Surrogate-model predictions

When thorium monotelluride (110) on top of HfIr3(111) is calculated with ML-predicted r2SCAN+rVV10, the work of separation (WoS) is 3.2 J m-2.

We ran ML-predicted r2SCAN+rVV10 on iron(110) on top of copper disulfide (100) and found that its work of separation (WoS) is 2.78 J m-2.

When indium bismuthide (001) on top of cobalt monoboride (001) is calculated with ML-predicted r2SCAN+rVV10, the work of separation (WoS) is 2.18 J m-2.

When P42/mnm IrO2(101) on Pm-3m RuAl(110) is calculated with ML-predicted r2SCAN+rVV10, the work of separation (WoS) is 3.54 J m-2.

We ran ML-predicted r2SCAN+rVV10 on magnesium(10-10) on top of hafnium dodecaboride (100) and found that its work of separation (WoS) is 2.77 J m-2.

We ran ML-predicted r2SCAN+rVV10 on Ta2Ni(101) on top of TiGa3(101) and found that its work of separation (WoS) is 4.37 J m-2.

When Fm-3m Co(111) on P6/mmm BaAg5(10-10) is calculated with ML-predicted r2SCAN+rVV10, the work of separation (WoS) is 2.21 J m-2.

When SRO(010) on top of rubidium bromide (100) is calculated with ML-predicted r2SCAN+rVV10 (remark: this method failed a lab check: work of separation), the work of separation (WoS) is 0.53 J m-2.

We ran ML-predicted r2SCAN+rVV10 on yttrium fluorosulfide (10-10) on top of potassium tantalate (110) and found that its work of separation (WoS) is 1.22 J m-2.

We ran ML-predicted r2SCAN+rVV10 on niobium gallium carbide (0001) on top of scandium diboride (10-11) and found that its work of separation (WoS) is 4.13 J m-2.

We ran ML-predicted r2SCAN+rVV10 on LaMg2(111) on top of PtSb(10-10) and found that its work of separation (WoS) is 2.43 J m-2.

When calcium(001)/Ta-terminated tantalum nitride (10−11) (tungsten carbide type) is calculated with ML-predicted r2SCAN+rVV10 (remark: this method has passed no lab check, and failed one on pairs that react), the interfacial cleavage energy is 2.38 J m-2.